Machine-learning estimates, not calculations

crystal & theory & remark & result \\
\hline
Nb$_{2}$Se(001) grown on SrHg(100) & surrogate r2SCAN+rVV10 & - & interface separation energy 1.28 J m-2 \\
Au(001) on TiO2(001) (brookite structure) & surrogate r2SCAN+rVV10 & this method failed a lab check: a work of adhesion's change between two substrates & work of interfacial separation per unit area 0.65 J m-2 \\
P-3m1 CaI2(0001) on Fm-3m AgBr(100) & surrogate r2SCAN+rVV10 & - & interface separation energy 0.27 J m-2 \\
Pd(001) coating on TaN(10$\bar{1}$1) (ε-TaN structure) & surrogate r2SCAN+rVV10 & this method has passed no lab check, and failed one on pairs that react & work of interfacial separation per unit area 3.63 J m-2 \\
YRh$_{2}$(100) grown on Cs(110) & surrogate r2SCAN+rVV10 & - & interface separation energy 1.01 J m-2 \\
WN(0001) grown on Ti$_{5}$Si$_{3}$(10$\bar{1}$0) & surrogate r2SCAN+rVV10 & - & interface separation energy 5.79 J m-2 \\
As(0001) grown on RbTbSe$_{2}$(10$\bar{1}$1) & surrogate r2SCAN+rVV10 & this method failed a lab check: work of separation & interface separation energy 0.24 J m-2 \\
BaTiF$_{6}$(11$\bar{2}$0) grown on SrMg$_{2}$N$_{2}$(0001) & surrogate r2SCAN+rVV10 & - & interface separation energy 0.68 J m-2 \\
Ir(001) coating on RuB$_{2}$(210) (ruthenium diboride structure) & surrogate r2SCAN+rVV10 & this method has passed no lab check, and failed one on pairs that react & work of interfacial separation per unit area 4.6 J m-2 \\
Pnma PtSi(100) on Fd-3m Ge(100) & surrogate r2SCAN+rVV10 & this method failed a lab check: work of separation & interface separation energy 1.94 J m-2 \\
Y$_{2}$BiO$_{2}$(103) grown on TiW(111) [bcc (111)] & surrogate r2SCAN+rVV10 & - & interface separation energy 2.11 J m-2 \\
Ca$_{2}$Si(100) grown on rhombohedral Ga$_{2}$O$_{3}$(10$\bar{1}$1) & surrogate r2SCAN+rVV10 & - & interface separation energy 2.42 J m-2 \\
Y$_{3}$Ge$_{5}$(001) grown on Pd(100) & surrogate r2SCAN+rVV10 & - & interface separation energy 4.34 J m-2 \\
Cmcm HfGe2(010) on Pm-3m ZrRh3(100) & surrogate r2SCAN+rVV10 & - & interface separation energy 4.32 J m-2 \\
Pnma PdSi(101) on Cmcm Y3Ge4(001) & surrogate r2SCAN+rVV10 & - & interface separation energy 2.06 J m-2 \\
Pnnm CrB4(001) on Cmc21 Zn2PN3(100) & surrogate r2SCAN+rVV10 & this method failed a lab check: work of separation & interface separation energy 2.06 J m-2 \\
Im-3m W(110) on C2/m PaOBr3(10-1) & surrogate r2SCAN+rVV10 & this method failed a lab check: work of separation & interface separation energy 0.77 J m-2 \\
Fm-3m TiN(100) on Fm-3m HfO2(111) & surrogate r2SCAN+rVV10 & this method failed a lab check: work of separation & interface separation energy 1.54 J m-2 \\
Ti$_{5}$Se$_{4}$(110) grown on Au(100) & surrogate r2SCAN+rVV10 & - & interface separation energy 1.45 J m-2 \\
P-3m1 TiTe2(0001) on R-3m PtCoO2(01-12) & surrogate r2SCAN+rVV10 & - & interface separation energy 0.67 J m-2 \\
C2/m Ni3Sn4(20-1) on Fm-3m Co2MnSi(111) & surrogate r2SCAN+rVV10 & - & interface separation energy 3.51 J m-2 \\
Ti$_{2}$O(10$\bar{1}$0) grown on AgGaTe$_{2}$(110) & surrogate r2SCAN+rVV10 & this method failed a lab check: work of separation & interface separation energy 2.59 J m-2 \\
I4/mmm HfH2(101) on P6/mmm ThNi2(10-10) & surrogate r2SCAN+rVV10 & - & interface separation energy 3.14 J m-2 \\
LiTl(111) grown on Ba$_{2}$ZrO$_{4}$(001) & surrogate r2SCAN+rVV10 & this method failed a lab check: work of separation & interface separation energy 1.14 J m-2 \\